Neural-network predictions for real and hypothetical materials (not simulated directly)

- Sr6GdFe(BO3)6 (R-3), absolute temperature 300 K: ML-r2SCAN+U lattice thermal conductivity 1.81 W/m·K
- MnAs2O4 (P2_1/c), absolute temperature 300 K: ML-DFT (r2SCAN) lattice thermal conductivity 1.97 W/m·K
- lutetium bromide (LuBr3) (R-3c), absolute temperature 300 K: ML-DFT (r2SCAN) lattice thermal conductivity 0.97 W/m·K
- Cd2P3Cl (C2/c), absolute temperature 300 K: ML-DFT (r2SCAN) lattice thermal conductivity 1.83 W/m·K
- ZnTe2 (Pa-3), absolute temperature 300 K: ML-DFT (r2SCAN) lattice thermal conductivity 0.80 W/m·K
- NdMg2H7 (R3), absolute temperature 300 K: ML-DFT (r2SCAN) lattice thermal conductivity 4.7 W/m·K
- CoCeF6 (P-31c), absolute temperature 300 K: ML-r2SCAN+U lattice thermal conductivity 2.28 W/m·K
- Mo3(PO4)4 (P-43m), absolute temperature 300 K: ML-r2SCAN+U lattice thermal conductivity 1.96 W/m·K
- Ba2AuAs (Fm-3m), absolute temperature 300 K: ML-r2SCAN+rVV10 lattice thermal conductivity 1.12 W/m·K
- calcium orthovanadate (Ca3V2O8) (P6_3), absolute temperature 300 K: ML-DFT (r2SCAN) lattice thermal conductivity 1.34 W/m·K
- Al4Cd3Ir6Se6S12 (P2_1/c), absolute temperature 300 K: ML-r2SCAN+rVV10 lattice thermal conductivity 6.9 W/m·K
- Mg6Zn9Mo5O30 (P6_3/mmc), absolute temperature 300 K: ML-r2SCAN+U lattice thermal conductivity 3.33 W/m·K
- CaPuF6 (P-31c), absolute temperature 300 K: ML-DFT (r2SCAN) lattice thermal conductivity 1.58 W/m·K
- ZnPtSeO6 (P-31c), absolute temperature 300 K: ML-DFT (r2SCAN) lattice thermal conductivity 10.9 W/m·K
- La3YIn2FeS9 (Ia-3), absolute temperature 300 K: ML-DFT (r2SCAN) lattice thermal conductivity 1.04 W/m·K
- LiMg3RuO6 (R-3c), absolute temperature 300 K: ML-DFT (r2SCAN) lattice thermal conductivity 4.9 W/m·K
- Ba15Mg3Mn2Re10O45 (P6_3/mmc), absolute temperature 300 K: ML-DFT (r2SCAN) lattice thermal conductivity 2.78 W/m·K
- Cs3OsF7 (C2/c), absolute temperature 300 K: ML-DFT (r2SCAN) lattice thermal conductivity 0.60 W/m·K
- V3P4O16 (P2_1), absolute temperature 300 K: ML-r2SCAN+U lattice thermal conductivity 2.57 W/m·K
- BaMgCr(PO4)2 (P-1), at 300 K: ML-r2SCAN+U lattice thermal conductivity 1.69 W/m·K
- Sr3PuZn2MoO10 (P2_1), absolute temperature 300 K: ML-DFT (r2SCAN) lattice thermal conductivity 1.76 W/m·K
- LiSmGeO4 (Pbcn), absolute temperature 300 K: ML-DFT (r2SCAN) lattice thermal conductivity 4.3 W/m·K
- LiSrGa2AlN4 (P4_2/m), absolute temperature 300 K: ML-DFT (r2SCAN) lattice thermal conductivity 7.3 W/m·K
- Er(OH)2Cl (P21/m), at 300 K: ML-r2SCAN+rVV10 lattice thermal conductivity 5.3 W/m·K
- Mn3MoO6 (R-3), at 300 K: ML-DFT (r2SCAN) lattice thermal conductivity 2.13 W/m·K
- YOF (Pnma), at 300 K: ML-r2SCAN+rVV10 lattice thermal conductivity 6.0 W/m·K
- K3GaS3 (P2_1/c), absolute temperature 300 K: ML-r2SCAN+rVV10 lattice thermal conductivity 0.56 W/m·K
- Na2Ag2GeS4 (Fddd), absolute temperature 300 K: ML-DFT (r2SCAN) lattice thermal conductivity 0.55 W/m·K
- Rb7TlTe4 (R-3m), absolute temperature 300 K: ML-r2SCAN+rVV10 lattice thermal conductivity 0.47 W/m·K
- KSnSe3 (P-1), absolute temperature 300 K: ML-r2SCAN+rVV10 lattice thermal conductivity 0.88 W/m·K
- Cs2LiSm(BO3)2 (Pbcm), absolute temperature 300 K: ML-DFT (r2SCAN) lattice thermal conductivity 1.02 W/m·K
- La3B3SeSO6 (R-3), at 300 K: ML-DFT (r2SCAN) lattice thermal conductivity 2.04 W/m·K